Estimates from a network trained on simulations (not simulated directly).

Q: What does ML-DFT (r2SCAN) give for V5Rh6Si [Immm]?
A: The interband ε2 (5 eV) is 10.3.

Task: estimate the ML-DFT (r2SCAN) result for Ti2IrC [R-3m, rhombohedral].
Answer: permittivity at 633 nm (ε1) 6.6

Q: What does ML-r2SCAN+rVV10 give for Sr5La19Bi3S29 [P1, triclinic] (at 300 kelvin)?
A: The frequency below which heat is carried (50%) is 36.2 cm-1.

Q: What does ML-r2SCAN+rVV10 give for SrSc5TlTe10 [I-4, tetragonal]?
A: The elastic constant (C12) is 24 GPa.

Q: What does ML-r2SCAN+rVV10 give for Ca2Se2BrClO5 [P1, triclinic]?
A: The electron density of states mass is 2.64 m_e.

Task: estimate the ML-DFT (r2SCAN) result for SbN2H [R3, rhombohedral].
Answer: electron polaron mass 0.58 m_e

Q: What does ML-DFT (r2SCAN) give for SrPtZn2Sn [Imm2, orthorhombic]?
A: The interband ε2 (2 eV) is 15.5.

Task: estimate the ML-DFT (r2SCAN) result for LaYInAl [F-43m, cubic].
Answer: interband ε2 (1.5 eV) 41.6